Estimates, from a fitted model

For each compound: ML-estimated high-frequency dielectric constant; ML-estimated bulk modulus [gigapascals]; ML-estimated thermal conductivity [W/(cm K)]; ML-estimated band gap [eV]
rubidium aluminum sulfide (RbAlS₂) [C2/c] is 3.51, 23.1, 0.0167, 4.5
Cd0.99Zn0.01S is 5.2, 61, 0.109, 2.4
Y₂NBr₀.₁₂Cl₂.₈₈ is 3.74, 39.9, 0.0196, 3.2
In₃PS₃ is 6.6, 36.5, 0.0204, 1.9
neodymium bismuth sulfide (NdBiS₃) is 10.7, 63, 0.0073, 1.0
rubidium barium fluoride (RbBaF₃) is 2.03, 38.0, 0.0189, 9.9
trirutile CuTa₂O₆ is 5.2, 202, 0.0491, 2.5
La₄Si₃O₁₂ is 3.55, 119, 0.0315, 6.6
Nb2Te2O9 is 4.99, 55, 0.0184, 3.3
chromium iridium selenide (Cr₀.₀₁₃₄Ir₀.₆₅₆₆Se₂) is 15.0, 95, 0.0312, 0.61
NiSe0.42S1.58 is 11.0, 85, 0.0432, 0.34
Li₂HfSi₂O₇ is 2.86, 103, 0.0362, 7.1
K₂Rb₃Mn₃Nb₂F₂₁ is 2.11, 40.1, 0.0101, 4.1
Sc2FeTe4 is 12.3, 44.2, 0.0156, 0.49
B₆As₀.₂Sb₀.₈ is 7.5, 146, 0.374, 2.9
cesium cerium chloride (Cs₃CeCl₇) is 2.72, 12.9, 0.0072, 3.1
InHCl is 4.00, 13.7, 0.0168, 3.9
LiZnCl3 is 2.81, 20.7, 0.0120, 6.3
Yb0.06In1.94O3 is 4.06, 178, 0.085, 3.5
KLi2As is 5.8, 22.2, 0.0319, 1.5
AgGaSn₂S₂Se₄ is 7.0, 29.9, 0.0064, 1.8
ZnLu2Te4 is 8.2, 40.9, 0.0130, 1.0
erbium iron oxide (Er₃Fe₅O₁₂) [Ia3̄d] is 4.76, 163, 0.056, 2.0
Rb₂NaPO₄ is 2.40, 41.5, 0.0097, 6.0